{"compound": "cubic ordered In0.25Al0.75P", "space_group": "No. 215", "method": "ML-DFT-r2SCAN", "largest longitudinal e [C/m²]": 0.03}
{"compound": "orthorhombic ordered CdS0.25Se0.75", "space_group": "No. 25", "method": "ML-r2SCAN+rVV10 and r2SCAN", "largest longitudinal e [C/m²]": 0.29}